Estimates, from a fitted model

Columns: ML-estimated ε_0; ML-estimated band gap [electron-volts]; ML-estimated thermal conductivity k [W/(m K)]; ML-estimated highest optical phonon frequency [cm⁻¹]
YN5O14 (P2_1/c, #14): 4.9 4.53 1.82 1700
NbTiYbO6: 27 3.85 2.93 880
ZrCaSb2O8: 16 3.98 4.21 810
Cr2CaNa2O8 (R-3m, #166): 8 2.49 2.61 910
Ba2La0.5Y0.5NbCe0.016O6.032 (Fm-3m, #225): 47 3.94 1.71 810
Pb2CaBr6: 21 3.71 0.427 170
CuP2H4O8 (P2_1/c, #14): 5.3 3.62 2.91 3100
Ge2SN2: 9 3.13 18.1 810